Estimates for ideal, clean interfaces

At the ML-predicted r2SCAN+rVV10 level, rhombohedral RbLuS₂(10-11) deposited on tetragonal SmSF(001) shows a separation work of 0.35 J m-2.
At the ML-predicted r2SCAN+rVV10 level, hexagonal tantalum disilicide (10-11) deposited on cubic PtSn₂(111) shows a separation work of 1.82 J m-2.
At the ML-predicted r2SCAN+rVV10 level, rock-salt thorium monoselenide (100) deposited on Mn5Si3-type Y₅Si₃(10-10) shows a separation work of 1.64 J m-2.
According to ML-predicted r2SCAN+rVV10, cubic MgPd(110) deposited on cubic Co₂MnSi(110) has a separation work of 3.2 J m-2.
At the ML-predicted r2SCAN+rVV10 level, marcasite-type nickel diantimonide (101) deposited on tetragonal Mo₃B₂(100) shows a separation work of 3.09 J m-2.
At the ML-predicted r2SCAN+rVV10 level, trigonal beryllium fluoride (01-11) deposited on cubic rubidium calcium fluoride (100) shows a separation work of 1.25 J m-2.
At the ML-predicted r2SCAN+rVV10 level, Ag(001) on NiGe(210) (MnP structure) (remark: this method has passed no lab check, and failed one on pairs that react) shows an ideal work of separation (W_sep) of 1.88 J m-2.
According to ML-predicted r2SCAN+rVV10, orthorhombic dimolybdenum carbide (010) deposited on tetragonal Nb₅Ge₃(110) has a separation work of 4.83 J m-2.
At the ML-predicted r2SCAN+rVV10 level, tetragonal titanium hydride (112) deposited on tetragonal palladium sulfide (100) (remark: this method failed a lab check: work of separation) shows a separation work of 2.36 J m-2.
According to ML-predicted r2SCAN+rVV10, the calcium tungstate (112)/yttrium(0001) interface (remark: this method failed a lab check: a work of adhesion's change between two substrates) has an ideal work of separation (W_sep) of 1.77 J m-2.
According to ML-predicted r2SCAN+rVV10, Pa-3 PdAs2(100) on F-43m InP(100) (remark: this method failed a lab check: work of separation) has a separation work of 1.5 J m-2.
According to ML-predicted r2SCAN+rVV10, CuPd(110) on GeO2(101) (rutile structure) (remark: this method failed a lab check: a work of adhesion's change between two substrates) has an ideal work of separation (W_sep) of 1.65 J m-2.